Approximate values from a learned model for known or invented materials (not first-principles results)

## orthorhombic Zn20SrBa7Ge12 (Pmmm)
ML-r²SCAN results
reflectivity at 633 nm: 52 %

## tetragonal SnNi2Co15 (P4/nmm)
ML-r²SCAN results
reflectivity at 633 nm: 65 %

## cubic Cu33Fe13Ge9 (Pm-3m)
ML-r²SCAN results
reflectivity at 633 nm: 63 %

## rhombohedral Pd3AgLu4 (R-3m)
ML-r²SCAN results
reflectivity at 633 nm: 64 %

## tetragonal Al3GaIr4Ca2 (P-4m2)
ML-r²SCAN results
reflectivity at 633 nm: 58 %

## Pr2AgBi (P4/mmm)
ML-r2SCAN+rVV10 results
reflectivity at 633 nm: 48 %

## tetragonal InVTi2 (P4/mmm)
ML-r²SCAN results
reflectivity at 633 nm: 51 %

## orthorhombic InAu2Ge (Pmmn)
ML-r²SCAN results
reflectivity at 633 nm: 75 %

## tetragonal Ca2Pd4SiAl3 (P-4m2)
ML-r²SCAN results
reflectivity at 633 nm: 74 %

## Ti3Rh3GeAs2 (P-62m)
ML-r²SCAN results
reflectivity at 633 nm: 52 %

## LaMn3Al2 (P4/mmm)
ML-r²SCAN results
reflectivity at 633 nm: 59 %

## tetragonal Ga4CuNi3Y2 (P-4m2)
ML-r²SCAN results
reflectivity at 633 nm: 61 %

## monoclinic PdAl3Mg2Y (Cm)
ML-r²SCAN results
reflectivity at 633 nm: 60 %

## tetragonal Mg6Zr3Co8Ge3Ru4 (P4/mmm)
ML-r²SCAN results
reflectivity at 633 nm: 54 %

## hexagonal IrRh3La2 (P6_3/mmc)
ML-r²SCAN results
reflectivity at 633 nm: 62 %

## Zn10CoCu17 (Cm)
ML-r²SCAN results
reflectivity at 633 nm: 77 %